## ScCu/Si(110) stack
ML-r2SCAN meta-GGA results
interface energy: -0.55 J/m²

## Ba6 Cr2 Ga10 O25 (C2)
ML-r2SCAN meta-GGA results
energy of formation: -2.45 eV per atom